A fitted model's guesses for possibly hypothetical materials (not simulated directly).

We ran ML-r²SCAN on the LaSi/AlP(001) contact and found that its interface energy is -0.13 J/m². When Mo5Si3 on AlN(0001) is calculated with ML-r²SCAN, the interface energy is 2.73 J/m².